Rough figures, taken from calculations and perturbed at random

* HfSiO4 (I41/amd), Cl interstitial with charge -1, zircon-type: approximate r2SCAN (remark: In r2SCAN a form with the displaced host atom further from the guest, or the host further rearranged, lies up to 0.6 eV below the lowest compact form) hopping barrier for long-range diffusion (along [0 0 1]) 0.38 eV
* Ru, substitutional Mg on the Ru sublattice diffusing with a Ru vacancy, hcp: approximate r2SCAN rate-limiting migration barrier (in all three dimensions) 2.16 eV
* fcc Ni, interstitial He atoms: approximate r2SCAN kinetic barrier to long-range diffusion (in all three dimensions) 0.2 eV
* GeO2, La on interstitial sites in charge state +3, rutile: approximate HSE06 (remark: r2SCAN's barrier changed by -0.31 eV from the smaller supercell to the larger, so it may not be converged in the cell's size; In r2SCAN a form with the displaced host atom further from the guest, or the host further rearranged, lies up to 0.1 eV below the lowest compact form) migration barrier (in all three dimensions) 2.17 eV
* In2O3 (Ia-3), Ga(i) carrying total charge +3, bixbyite: approximate HSE06 migration energy (in all three dimensions) 0.86 eV
* GaSb (F-43m), vacancy-mediated hafnium diffusion, zinc-blende, on Ga's site, paired with a vacancy of Ga, charge -2: approximate r2SCAN (remark: At the lowest form or the saddle a carrier is only weakly bound, and spreads over much of the supercell) energy barrier for diffusion (excluding formation) (in all three dimensions) 1.8 eV
* AlAs (F-43m), migration of interstitial palladium, zinc-blende, charge 0: approximate r2SCAN (remark: The lowest form's or the saddle's largest moves, in the smaller cell and then in HSE06, add up to over 0.8 Å, so HSE06's value is less sure) energy barrier for diffusion (excluding formation) (in all three dimensions) 0.25 eV
* SiC, Si-site Sn with an adjacent Si vacancy with charge 0, 4H, unpaired electrons: 2: approximate r2SCAN migration energy (within the (0 0 1) plane) 5.57 eV
* YOF, Ti_i [+4], rhombohedral: approximate r2SCAN (remark: r2SCAN's barrier changed by +0.55 eV from the smaller supercell to the larger, so it may not be converged in the cell's size; In r2SCAN a form with the displaced host atom further from the guest, or the host further rearranged, lies up to 0.8 eV below the lowest compact form; In r2SCAN the search met a form with two or more host atoms on other elements' sites, 3.5 eV under the path's top; The r2SCAN search in 96 sites also met a path whose top is at only about 2.0 eV) rate-limiting migration barrier (within the (0 0 1) plane) 2.69 eV
* SnO2 (P42/mnm), migration of interstitial gallium, rutile, charge +3: approximate r2SCAN migration barrier (along [0 0 1]) 0.18 eV
* Y3Al5O12 (Ia-3d), Sn migration by the interstitial mechanism, garnet, charge +4: approximate r2SCAN (remark: r2SCAN's barrier changed by -0.30 eV from the smaller supercell to the larger, so it may not be converged in the cell's size; In r2SCAN a form with the displaced host atom further from the guest, or the host further rearranged, lies up to 0.2 eV below the lowest compact form) long-range migration barrier (in all three dimensions) 1.36 eV
* La2O3 (P-3m1), migration of interstitial Mg, hexagonal, charge +2: approximate HSE06 (remark: The lowest form's or the saddle's largest moves, in the smaller cell and then in HSE06, add up to over 0.8 Å, so HSE06's value is less sure) activation energy for migration (within the (0 0 1) plane) 0.78 eV
* Y2O3, interstitial Pd atoms in charge state 0, bixbyite: approximate HSE06 hopping barrier for long-range diffusion (in all three dimensions) 0.65 eV
* ZnSe (F-43m), Cu_Zn + V_Zn complex, q = -2, zinc-blende, unpaired electrons: 1: approximate r2SCAN activation energy for migration (in all three dimensions) 1.46 eV
* TiO2, diffusing Ar interstitials with charge 0, rutile: approximate r2SCAN (remark: In r2SCAN a form with the displaced host atom further from the guest, or the host further rearranged, lies up to 0.3 eV below the lowest compact form) hopping barrier for long-range diffusion (along [0 0 1]) 0.86 eV
* C (Fd-3m), substitutional Ge on the C sublattice diffusing with a C vacancy in the -2 charge state, diamond-cubic: approximate r2SCAN migration energy (in all three dimensions) 8.17 eV